Estimates for ideal, clean interfaces

We ran surrogate r²SCAN+rVV10 on the TiAl(101)–HfSi$_2$(101) interface (remark: this method has passed no lab check, and failed one on pairs that react) and found that its work of interfacial separation per unit area is 3.08 J/m2.

We ran surrogate r²SCAN+rVV10 on monoclinic NbSb$_2$(001) on cubic MgAl$_2$O$_4$(111) (remark: this method failed a lab check: work of separation) and found that its interface separation energy is 2.26 J/m2.